Estimates, from a fitted model

compound | ML-estimated Debye temperature θ_D [K]
Ir2K3LiO6: 289
CrI: 151
Sc1.4FePt1.6: 276
Sr2CuSe0.87W0.13O6: 378
MnTe0.92O0.08: 187
AsEuSe3: 192
Ga4LuReRh9: 323
NbPbS2: 188